Values estimated by a neural network for real and hypothetical materials (not first-principles results):

At the ML-r²SCAN level, amorphous SiO2/HfO2 with an oxide layer of 75% Ge and 25% Sr (remark: a learned potential made the glass; this method failed a lab check; the HfO2 is largely crystalline) shows a ΔVt of -0.407 V.